(10-14)-oriented B2 O6 Sn1 Sr1 surface [R-3], from the bulk band edges; ML-r²SCAN; E_vac − E_VBM 7.11 eV
HoSBr [Pmmn], (013) surface, from the bulk band edges; ML-r2SCAN+rVV10 (remark: 4f levels left out); E_vac − E_VBM 6.90 eV
HgGaPSe [R3m], (11-20) surface, from the bulk band edges; ML-HSE06; E_vac − E_VBM 5.58 eV
(010)-oriented Al2 In1 N3 surface [Cm], from the bulk band edges; ML-HSE06; E_vac − E_VBM 6.11 eV